# Approximate values from a learned model for possibly hypothetical materials

When La2Ru3In5 [Pmc21] is calculated with ML-r²SCAN, the ħω_p is 2.13 eV.
When Na5H3 [P63/mcm] is calculated with ML-r2SCAN+rVV10, the ħω_p is 2.97 eV.